Sr3SiI2 [Fddd], (001) surface / ML-r2SCAN+rVV10 / γ_surf: 0.4 J m-2
Lu2OF4 [P21/c] / ML-r2SCAN+U / elastic shear modulus: 55 GPa
monoclinic ordered Zr0.5Ti0.5O2 [P2/c], fluorine substitutional on oxygen, in the growth limit that most favours this defect / ML-r2SCAN with HSE06 band edges (remark: further charges may be stable) / formation energy with the Fermi level at midgap: -1.2 eV
orthorhombic Ba2AcIrO6 [Pmn2_1] / ML-r2SCAN, quasi-harmonic to first order / direction-averaged linear expansion coefficient αL(300 K) computed with the r2SCAN functional: 8 ppm/K
HfH2/Ge(001) / ML-r2SCAN with HSE06 band edges (remark: this method failed a lab check) / electron Schottky barrier: 0.4 eV
tetragonal YMgAu2Al [P4/nmm] / ML-r²SCAN / B0: 93 GPa
rhombohedral tristrontium tungstate (Sr3WO6) [R-3], chlorine substitutional on oxygen / ML-HSE (remark: further charges may be stable) / (+/0) charge transition level above the VBM: 3.8 eV
NdMg3BeCr4B15 [Immm] / ML-r²SCAN (remark: without LO-TO splitting) / highest optical phonon frequency at Γ: 982 1/cm
Si/GaAsSb (56.25% Sb) heterostructure on a (110) In0.3125Ga0.6875As substrate / ML-HSE06 + spin-orbit coupling (remark: this method failed a lab check) / valence band offset Ev(Si) − Ev(GaAs0.4375Sb0.5625): -0.5 eV
tetragonal CuGa2LiSe4 [I-42m] / ML-r2SCAN+U (remark: without LO-TO splitting) / highest optical phonon frequency at Γ: 361 1/cm
orthorhombic C2Au5 [Ibam] / ML-r²SCAN / elastic shear modulus: 27 GPa
amorphous Si–P–B–Al–O (17.6 at.% Si, 9.8 at.% P, 3.9 at.% B, 1.3 at.% Al and 67.4 at.% O) / ML-r2SCAN+rVV10 (remark: a learned potential made the glass) / ΔE_form: -2.7 eV per atom
Zn2Rh [I4/mcm], (101) surface / ML-r²SCAN / work function φ: 4.4 eV
cubic DyScP2 [P-43m] / ML-r²SCAN / elastic shear modulus: 58 GPa
C12H17NO7 [C2] / ML-r2SCAN+rVV10 / predicted electronic band gap: 4.2 eV
monoclinic KCuVF7 [C2/c] / ML-r2SCAN+U (remark: without LO-TO splitting) / highest optical phonon frequency at Γ: 661 1/cm